Approximate values: calculated results with some random noise added.

Property: E$_{c}$(SnS) - E$_{c}$(MoSe$_{2}$); system: SnS on MoSe2; approximate r²SCAN+rVV10 with HSE06 band edges value: about 1.2 eV.
In the case of a vertical WSeS/WSSe heterostructure of monolayers, the E$_{c}$(WSeS) - E$_{c}$(WSSe) from approximate r²SCAN+rVV10 with HSE06 band edges is about -0.65 eV.
Applied to a vertical GaGeTe/GeSe heterostructure of monolayers, approximate r²SCAN+rVV10 with HSE06 band edges gives the E$_{c}$(GaGeTe) - E$_{c}$(GeSe) as -0.43 eV.
Result for a vertical MgPSe$_{3}$/InSe heterostructure of monolayers, approximate r²SCAN+rVV10 with HSE06 band edges level, E$_{c}$(MgPSe$_{3}$) - E$_{c}$(InSe): 0.71 eV.
For a vertical InSe/PbBi$_{2}$Te$_{4}$ heterostructure of monolayers, the E$_{c}$(InSe) - E$_{c}$(PbBi$_{2}$Te$_{4}$) at the approximate r²SCAN+rVV10 with HSE06 band edges level of theory is 0.85 eV.
